Crystal & Symmetry & System & Theory & Remark & Result \\
\hline
CdS0.6875Se0.3125/GaSb on GaSb(110) & - & - & ML-HSE06 + SOC & this method failed a lab check & hole barrier from the first layer into the second layer -1.71 eV \\
Co3RuGa4 & Im-3m & - & ML-r²SCAN & - & bulk modulus K 190 GPa \\
TiSi2(001) (Cmcm)/V2O5(001) (P21/m) stack & - & - & ML-r2SCAN+rVV10 with HSE06 band edges & this method failed a lab check & E_c − E_F at the interface 0.25 eV \\
PtNiGeSi & Pmn21 & - & ML-r²SCAN & - & intraband plasma frequency 4.89 eV \\
Zr2Si/ZnO(0001) & - & - & ML-r2SCAN with HSE06 band edges & this method failed a lab check & E_c − E_F at the interface -0.54 eV \\
GaBa2GeN & P21/m & oxygen substitutional on nitrogen, at the chemical potential limit most favorable to the defect & ML-r2SCAN+rVV10 with HSE06 band edges & further charges may be stable & formation energy with the Fermi level at midgap 0.36 eV \\
Ni7Zr3P4(131) & C2/m & - & ML-GGA-PBEsol & - & work function 4.31 eV \\
ordered MgTe0.25Se0.75 & Pmm2 & - & ML-r²SCAN & - & shear elastic modulus 17.0 GPa \\
orthorhombic LISe & - & tin substitutional on indium & ML-DD-RSH-CAM & further charges may be stable & (+1/0) defect level above the top of the valence band 2.48 eV \\
Sb2Te3(0001) (R-3m) deposited on CsH(100) (Fm-3m) & - & - & ML-r2SCAN+rVV10 & this method failed a lab check & ideal work of separation (W_sep) 0.21 J/m^2 \\
Mn3TeIr2O12(101) & P21 & - & ML-r²SCAN & - & r²SCAN adsorption energy of OH 0.24 eV \\
body-centered cubic elemental phosphorus & - & Mo at infinite dilution & ML-r²SCAN & - & dissolution energy from the elemental solute -0.28 eV \\